Q: What does ML-HSE06 with spin–orbit coupling give for In0.1875Al0.1875Ga0.625Sb/In0.375Al0.625As0.4375Sb0.5625 on In0.6Ga0.4As(001) (remark: this method failed a lab check)?
A: The valence-band offset (In0.1875Al0.1875Ga0.625Sb minus In0.375Al0.625As0.4375Sb0.5625) is 0.54 eV.

Q: What does ML-HSE06 with spin–orbit coupling give for the Hg0.3125Zn0.3125Cd0.375S0.1875Se0.8125–Al0.625Ga0.375As0.5Sb0.5 heterointerface, coherently strained to (001)-oriented InP (remark: this method failed a lab check)?
A: The valence-band offset (Hg0.3125Zn0.3125Cd0.375S0.1875Se0.8125 minus Al0.625Ga0.375As0.5Sb0.5) is -0.80 eV.

Task: estimate the ML-HSE06 with spin–orbit coupling result for GaAs0.625P0.375/In0.8125Ga0.1875As0.625P0.375 on InSb(110) (remark: this method failed a lab check).
Answer: valence-band offset (GaAs0.625P0.375 minus In0.8125Ga0.1875As0.625P0.375) 0.25 eV

Task: estimate the ML-HSE06 with spin–orbit coupling result for the AlAs–In0.5Ga0.5As heterointerface, coherently strained to (001)-oriented In0.15Ga0.85As (remark: this method failed a lab check).
Answer: valence-band offset (AlAs minus In0.5Ga0.5As) -0.67 eV

Task: estimate the ML-HSE06 with spin–orbit coupling result for the In0.0625Ga0.9375As0.625P0.375–In0.0625Ga0.9375As heterointerface, coherently strained to (001)-oriented GaAs (remark: this method failed a lab check).
Answer: valence-band offset (In0.0625Ga0.9375As0.625P0.375 minus In0.0625Ga0.9375As) -0.15 eV

Task: estimate the ML-HSE06 with spin–orbit coupling result for the In0.5Ga0.5Sb–AlSb heterointerface, coherently strained to (001)-oriented AlSb (remark: this method failed a lab check).
Answer: valence-band offset (In0.5Ga0.5Sb minus AlSb) 0.59 eV

Q: What does ML-HSE06 with spin–orbit coupling give for the Si0.03125Ge0.96875–ZnSe0.875Te0.125 heterointerface, coherently strained to (001)-oriented MgSe (remark: this method failed a lab check)?
A: The valence-band offset (Si0.03125Ge0.96875 minus ZnSe0.875Te0.125) is 1.27 eV.

Task: estimate the ML-HSE06 with spin–orbit coupling result for the In0.3125Al0.6875P–Al0.25Ga0.75As heterointerface, coherently strained to (001)-oriented GaP (remark: this method failed a lab check).
Answer: valence-band offset (In0.3125Al0.6875P minus Al0.25Ga0.75As) -0.80 eV

Q: What does ML-HSE06 with spin–orbit coupling give for the In0.375Ga0.625As0.3125P0.6875–Hg0.375Zn0.625S0.6875Se0.25Te0.0625 heterointerface, coherently strained to (110)-oriented AlAs0.4375P0.5625 (remark: this method failed a lab check)?
A: The valence-band offset (In0.375Ga0.625As0.3125P0.6875 minus Hg0.375Zn0.625S0.6875Se0.25Te0.0625) is 0.50 eV.

Q: What does ML-HSE06 with spin–orbit coupling give for the GaAs0.9375P0.0625–Al0.125Ga0.875As0.5625Sb0.4375 heterointerface, coherently strained to (001)-oriented InP (remark: this method failed a lab check)?
A: The valence-band offset (GaAs0.9375P0.0625 minus Al0.125Ga0.875As0.5625Sb0.4375) is -0.13 eV.

Task: estimate the ML-HSE06 with spin–orbit coupling result for the Zn0.25Cd0.75S–Ge0.90625Sn0.09375 heterointerface, coherently strained to (001)-oriented Ge (remark: this method failed a lab check).
Answer: valence-band offset (Zn0.25Cd0.75S minus Ge0.90625Sn0.09375) -2.07 eV

Task: estimate the ML-HSE06 with spin–orbit coupling result for the InAs0.6875P0.25Sb0.0625–AlSb heterointerface, coherently strained to (001)-oriented InP (remark: this method failed a lab check).
Answer: valence-band offset (InAs0.6875P0.25Sb0.0625 minus AlSb) -0.33 eV